Approximate values: calculated results with some random noise added.

Using approximate HSE06, we find that the metastable (−/0) thermodynamic transition level below the conduction band edge for the Y(Hf)-F(O) complex in ZrHfO4 (Pc, monoclinic, atomically ordered alloy) is -0.17 eV.
For the F(O)-C(O) complex in monoclinic Ga2O3 (remark: the host may rearrange around C_O–F_O(+3)), we find the approximate HSE06 metastable (3+/4+) thermodynamic transition level below the conduction band edge to be about 2.56 eV.
For La on Hf's site next to N on O's site in monoclinic HfO2 (P21/c), we find the approximate HSE06 metastable (2−/−) thermodynamic transition level below the conduction band edge to be 3.39 eV.
In the case of the Va(Zr)-Ta(Hf) complex in ZrHfO4 (Pc, monoclinic, atomically ordered alloy) (remark: Ta_Hf–v_Zr can rearrange into a lower defect), the metastable (2−/−) thermodynamic transition level below the conduction band edge from approximate HSE06 is about 3.68 eV.
Checked the approximate HSE06 metastable (4+/5+) thermodynamic transition level below the conduction band edge for the Ta(Sn)-N(O) complex in rutile SnO2 (P4_2/mnm, tetragonal) and got about 2.5 eV.
Modelling C on O's site next to La on Al's site in α-Al2O3 (R-3c) with approximate HSE06, one finds that the metastable (0/+) thermodynamic transition level below the conduction band edge is about 5.24 eV.
For the metastable (6+/7+) thermodynamic transition level below the conduction band edge of the Ge(In)-C(O) complex in bixbyite In2O3 (Ia-3, cubic) (remark: the host may rearrange around C_O–Ge_In(+7); C_O–Ge_In(+7) may not be converged), approximate HSE06 yields 1.40 eV.
Q: What is the approximate HSE06 metastable (0/+) thermodynamic transition level below the conduction band edge for O on P's site next to a vacancy of P in zinc-blende InP (F-43m) (remark: the host may rearrange around O_P–v_P(0))? A: 0.21 eV.
Evaluating the metastable (0/+) thermodynamic transition level below the conduction band edge for the Sn(Ga)-C(O) complex in monoclinic Ga2O3 with approximate HSE06 gives about 1.22 eV.
For the Va(O)-Ge(Al) complex in sapphire (Al2O3) (remark: Ge_Al–v_O can rearrange into a lower defect), we find the approximate HSE06 metastable (2+/3+) thermodynamic transition level below the conduction band edge to be 6.38 eV.
The value we adopt for the approximate HSE06 metastable (2+/3+) thermodynamic transition level below the conduction band edge of the Va(C)-O(C) complex in 4H-SiC (P6_3mc, hexagonal) is about 2.59 eV.
The metastable (−/0) thermodynamic transition level below the conduction band edge for the Sc(Hf)-F(O) complex in o-HfO2 (Pca2_1, orthorhombic), according to approximate HSE06, is -0.41 eV.
At the approximate HSE06 level, the metastable (0/+) thermodynamic transition level below the conduction band edge for the Si(Al)-Hf(Al) complex in α-Al2O3 (R-3c, rhombohedral) is about 3.82 eV.
Turning to Ge on Al's site next to Ge on Al's site in wurtzite AlN (P63mc), the approximate HSE06 metastable (+/2+) thermodynamic transition level below the conduction band edge amounts to about 0.6 eV.
If you need the metastable (0/+) thermodynamic transition level below the conduction band edge for the Nb(Hf)-N(O) complex in monoclinic HfO2, approximate HSE06 gives 4.2 eV.
